Estimated by a model fitted to DFT

{"formula": "calcium fluoride", "sg": "Fm-3m, no. 225", "case": "S_i diffusion, fluorite-type, charge state +2", "xc": "ML-r²SCAN", "migration barrier [eV]": 1.2}
{"formula": "magnesium oxide", "sg": "Fm-3m, no. 225", "case": "Co_i diffusion, rock-salt, charge state -1", "xc": "ML-HSE", "migration barrier [eV]": 0.6}